Surrogate-model predictions

{"compound": "Pnma Ir3Si4(100) on P21/m Pt6Si5(001)", "method": "surrogate r2SCAN+rVV10", "work of separation [J/m²]": 3.09}
{"compound": "CuAl2-type Mo2B(101) with a Ca(111) overlayer", "method": "surrogate r2SCAN+rVV10", "remark": "this method has passed no lab check, and failed one on pairs that react", "work of separation [J/m²]": 2.48}
{"compound": "Al2O3(11−20) (corundum type) with a Sb(0001) overlayer", "method": "surrogate r2SCAN+rVV10", "remark": "this method failed a lab check: a work of adhesion's change between two substrates", "work of separation [J/m²]": 0.33}
{"compound": "C2/m Pt3Si(10-1) on Pm-3m YMg(100)", "method": "surrogate r2SCAN+rVV10", "work of separation [J/m²]": 4.26}
{"compound": "orthorhombic PdP2O6(010)/P-AuBr(001) interface", "method": "surrogate r2SCAN+rVV10", "work of separation [J/m²]": 0.21}
{"compound": "α-Ta(110)/tetragonal Sn(110) interface", "method": "surrogate r2SCAN+rVV10", "work of separation [J/m²]": 2.9}
{"compound": "L12 NbRh3(100)/cubic Ti2C(100) interface", "method": "surrogate r2SCAN+rVV10", "work of separation [J/m²]": 4.28}
{"compound": "orthorhombic Ta3S2(010)/bct Pa(110) interface", "method": "surrogate r2SCAN+rVV10", "work of separation [J/m²]": 2.35}
{"compound": "cubic Ni3Ge(111)/orthorhombic Ba2In2O5(100) interface", "method": "surrogate r2SCAN+rVV10", "remark": "this method failed a lab check: work of separation", "work of separation [J/m²]": 1.86}
{"compound": "tetragonal Nb5Ge3(110)/cubic Mo3Ge(100) interface", "method": "surrogate r2SCAN+rVV10", "work of separation [J/m²]": 4.58}
{"compound": "hexagonal Tm(0001)/TiAl3-type NbGa3(101) interface", "method": "surrogate r2SCAN+rVV10", "work of separation [J/m²]": 3.17}
{"compound": "Pmn21 Cu2ZnSiS4(010) on Immm Li2PdO2(001)", "method": "surrogate r2SCAN+rVV10", "work of separation [J/m²]": 0.41}
{"compound": "tetragonal BaTiO3(100)/tetragonal Bi2O2Se(103) interface", "method": "surrogate r2SCAN+rVV10", "work of separation [J/m²]": 1.17}
{"compound": "Fe2P-type Pd2Si(10−11) with a Rh(111) overlayer", "method": "surrogate r2SCAN+rVV10", "remark": "this method has passed no lab check, and failed one on pairs that react", "work of separation [J/m²]": 3.56}
{"compound": "hexagonal Ti2AlC(0001)/cubic ScPt3(100) interface", "method": "surrogate r2SCAN+rVV10", "work of separation [J/m²]": 5.55}
{"compound": "hexagonal Hf2S(0001)/stannite-type Cu2CdGeTe4(001) interface", "method": "surrogate r2SCAN+rVV10", "remark": "this method failed a lab check: work of separation", "work of separation [J/m²]": 2.65}
{"compound": "cubic NbO(100)/tetragonal NdOBr(001) interface", "method": "surrogate r2SCAN+rVV10", "remark": "this method failed a lab check: work of separation", "work of separation [J/m²]": 0.74}
{"compound": "P63/mmc Ta2GaC(0001) on P42/mnm MoO2(101)", "method": "surrogate r2SCAN+rVV10", "work of separation [J/m²]": 3.8}
{"compound": "F-43m InP(111)B on P63mc CuI(10-10)", "method": "surrogate r2SCAN+rVV10", "work of separation [J/m²]": 0.53}
{"compound": "B1 NaI(110)/rhombohedral Ca2PI(10-14) interface", "method": "surrogate r2SCAN+rVV10", "work of separation [J/m²]": 0.36}
{"compound": "TaN(10-10) (P-62m)/α-GaF3(01-12) interface", "method": "surrogate r2SCAN+rVV10", "remark": "this method failed a lab check: work of separation", "work of separation [J/m²]": 2.2}
{"compound": "Pm-3m Pd3Sn(110) on Cmcm ScGe2(010)", "method": "surrogate r2SCAN+rVV10", "work of separation [J/m²]": 3.67}
{"compound": "cubic InSb(110)/orthorhombic Ca3SiO(001) interface", "method": "surrogate r2SCAN+rVV10", "work of separation [J/m²]": 1.32}
{"compound": "rock salt-type TaC(110) with a K(110) overlayer", "method": "surrogate r2SCAN+rVV10", "remark": "this method has passed no lab check, and failed one on pairs that react", "work of separation [J/m²]": 1.33}
{"compound": "monoclinic TiO(001)/rhombohedral CuAlO2(01-12) interface", "method": "surrogate r2SCAN+rVV10", "remark": "this method failed a lab check: work of separation", "work of separation [J/m²]": 1.18}
{"compound": "B2 TmTl(110)/tetragonal TiAl3(112) interface", "method": "surrogate r2SCAN+rVV10", "work of separation [J/m²]": 2.25}
{"compound": "Fm-3m La(100) on R-3c ZnCO3(10-14)", "method": "surrogate r2SCAN+rVV10", "remark": "this method failed a lab check: work of separation", "work of separation [J/m²]": 1.33}
{"compound": "orthorhombic perovskite-type NaTaO3(001) with a TiAl(101) overlayer", "method": "surrogate r2SCAN+rVV10", "remark": "this method failed a lab check: a work of adhesion's change between two substrates", "work of separation [J/m²]": 1.83}
{"compound": "P63/mmc TaS2(0001) on P63/mmc V2GaC(0001)", "method": "surrogate r2SCAN+rVV10", "work of separation [J/m²]": 3.24}
{"compound": "D8m W5Si3(100)/B2 LiTl(110) interface", "method": "surrogate r2SCAN+rVV10", "work of separation [J/m²]": 1.86}
{"compound": "Fm-3m K2SnCl6(111) on R3m Sb2TeSe2(0001)", "method": "surrogate r2SCAN+rVV10", "work of separation [J/m²]": 0.25}
{"compound": "cubic ZrN(100)/trigonal MgI2(01-11) interface", "method": "surrogate r2SCAN+rVV10", "remark": "this method failed a lab check: work of separation", "work of separation [J/m²]": 0.59}